# Approximate values from a learned model for possibly hypothetical materials (not simulated directly)

Formula  Theory  Free energy of solute segregation to grain boundaries [eV]
Ba-doped Ru at 700 K  ML-r2SCAN meta-GGA  -1.91